Surrogate-model predictions for known or invented materials (not first-principles results).

- AsS<sub>4</sub>Sn in C2/m, monoclinic: ML-r2SCAN+rVV10 fraction of daylight transmitted by a 10-nm-thick film 62.6 %
- Ag<sub>3</sub>GeSr<sub>4</sub> in R-3m, rhombohedral: ML-r2SCAN meta-GGA fraction of daylight transmitted by a 10-nm-thick film 45.3 %
- GeRhSc in P4/nmm, tetragonal: ML-r2SCAN meta-GGA fraction of daylight transmitted by a 10-nm-thick film 27.6 %
- Ni<sub>4</sub>O<sub>2</sub>Ti in P4<sub>2</sub>/mnm, tetragonal: ML-r2SCAN meta-GGA fraction of daylight transmitted by a 10-nm-thick film 23.5 %
- Ni<sub>3</sub>TaTi in C2/m, monoclinic: ML-r2SCAN meta-GGA fraction of daylight transmitted by a 10-nm-thick film 17.2 %
- AlYb<sub>3</sub>Zr<sub>5</sub> in P6<sub>3</sub>/mcm, hexagonal: ML-r2SCAN meta-GGA fraction of daylight transmitted by a 10-nm-thick film 22.0 %
- AsCuSr<sub>6</sub> in I4/mmm, tetragonal: ML-r2SCAN meta-GGA fraction of daylight transmitted by a 10-nm-thick film 57.5 %
- BiCuTe<sub>2</sub> in P2/m, monoclinic: ML-r2SCAN+rVV10 fraction of daylight transmitted by a 10-nm-thick film 15.9 %
- BaGa<sub>4</sub>Zn<sub>2</sub> in Cmmm, orthorhombic: ML-r2SCAN meta-GGA fraction of daylight transmitted by a 10-nm-thick film 15.6 %
- Sr2NiPd in P21/m: ML-r2SCAN meta-GGA fraction of daylight transmitted by a 10-nm-thick film 34.8 %
- AuPdSrZn in R3m, rhombohedral: ML-r2SCAN meta-GGA fraction of daylight transmitted by a 10-nm-thick film 48.9 %
- Ti2VGe in Cmcm: ML-r2SCAN meta-GGA fraction of daylight transmitted by a 10-nm-thick film 20.8 %